Predictions of a model fitted to DFT (not first-principles results)

tetragonal Mn$_8$Al$_3$Fe$_3$B$_8$ in P4/mbm by ML-r2SCAN meta-GGA => interband contribution to ε$_2$ at 1.5 eV 28.2
monoclinic C$_{10}$H$_{16}$Cl$_4$O in C2/c by ML-r²SCAN+rVV10 => hole effective mass along c 5.5 m_e
orthorhombic Hf$_9$Si$_4$B$_3$Au$_5$ in Fmm2 by ML-r2SCAN meta-GGA (remark: probably metallic, and in good metals electrons carry most of the heat) => theoretical minimum κ$_L$ 0.808 W/m·K
tetragonal LaY$_3$Pd$_4$ in P4/mmm by ML-r2SCAN meta-GGA (remark: probably metallic, and in good metals electrons carry most of the heat) => theoretical minimum κ$_L$ 0.552 W/m·K
TaNbAl in I4mm by ML-r2SCAN meta-GGA => density of states at the Fermi energy including spin-orbit interaction 0.604 per eV per atom
Ni9Fe3Al8Si12O48 in P1 by ML-r²SCAN+U => conduction-band density-of-states effective mass 15.6 m_e
rhombohedral Ac$_3$Pd$_{12}$ThS$_{16}$ in R3m, temp. 300 K by ML-r2SCAN meta-GGA => 4ph percentage of the scattering rate of heat-carrying modes 8.6
β-K2SO4-type Rb$_2$ZnBr$_4$ by ML-r²SCAN+rVV10 => zero-point energy 16.7 meV atom⁻¹
tetragonal Ag$_4$Sn in I4/m by ML-r2SCAN meta-GGA => bulk modulus 94 GPa
WMoCo in I4mm by ML-r2SCAN meta-GGA => largest intraband plasma frequency 4.84 eV
TaC in contact with 3C-SiC (110) by ML-r²SCAN with HSE06 band edges (remark: this method failed a lab check) => φ$_{Bp}$ 1.85 eV
orthorhombic YZrCu$_4$ in Pmmm by ML-r2SCAN meta-GGA => universal anisotropic index 0.63
monoclinic KSbO$_3$ in C2/m, O-site Cl (ClO) by ML-r²SCAN with HSE06 band edges (remark: further charges may be stable) => (+/0) defect level below the bottom of the conduction band 0.62 eV
orthorhombic AgCeMnS$_3$ in Cmcm by ML-r²SCAN+rVV10 shifted to the HSE06 gap => photovoltaic efficiency limit of a 0.5 μm film from direct optical transitions 8.0 %
orthorhombic La$_2$HfO$_5$ in Cmcm by ML-r²SCAN shifted to the HSE06 gap => predicted blueshift of the absorption onset from the bandgap 0.476 eV
orthorhombic Al$_2$SnS$_4$F$_2$ in Pnma by ML-r²SCAN shifted to the HSE06 gap => constringence 15.2